Machine-learning estimates, not calculations

formula  symmetry  system  functional  remark  result
4H-SiC  P6$_{3}$mc  titanium dopant on a silicon site next to a vanadium dopant on a silicon site  ML-estimated HSE06 hybrid DFT  shallow levels aren't counted  E(+/0) - E$_{VBM}$ 1.06 eV
alpha-Al2O3  -  La_Al-Cl_i pair  ML-predicted HSE06  -  binding energy (positive if they attract) (La_Al(0) + Cl_i(-1) → La_Al–Cl_i(-1)) 0.66 eV
wurtzite GaN  -  substitutional Si on the Ga sublattice beside substitutional Se on the N sublattice  ML-predicted HSE06  -  binding energy (positive if they attract) (Fermi level at mid-gap) -0.77 eV
bixbyite In2O3  -  vacancy of In next to interstitial Co  estimated HSE06  shallow levels aren't counted  +2/+1 level relative to the VBM 1.06 eV
wurtzite AlN  -  Ba_Al-Ga_N complex  estimated HSE06  -  charge-conserving binding energy for Ba_Al(-1) + Ga_N(0) → Ba_Al–Ga_N(-1) 0.94 eV
monoclinic HfO2  -  Cd_Hf-Ti_Hf complex  estimated HSE06  -  binding energy of the -1 complex 0.3 eV
zinc-blende GaAs  -  chlorine replacing an arsenic atom next to tellurium on the arsenic site  ML-estimated HSE06  -  fixed-charge binding energy (q = +1) 0.3 eV
germanium  -  first-neighbour pair formed by the As-on-Ge substitution and an interstitial Co atom  estimated HSE06  -  binding energy (positive if they attract) (As_Ge(+1) + Co_i(+1) → As_Ge–Co_i(+2)) -0.38 eV
quartz (SiO2)  P3221  single Y atom replacing Si with the Na_i defect as its nearest neighbour  surrogate HSE06  shallow levels aren't counted  position of the +2/+1 level above the VBM 0.18 eV
β-Ga2O3  C2/m  tin at a gallium site beside cadmium in place of one gallium atom  ML-HSE06  -  defect-pair binding energy for Cd_Ga(0) + Sn_Ga(+1) → Cd_Ga–Sn_Ga(+1) 0.1 eV
monoclinic ZrO2  P21/c  nearest-neighbor pair of a P_Zr substitution and As substituting for Zr  surrogate HSE06  -  complex binding energy for total charge -2 0.65 eV
diamond cubic Si  Fd-3m  first-neighbour pair formed by an interstitial Na atom and Bi substituting for Si  estimated HSE06  -  E_B (neutral) 0.18 eV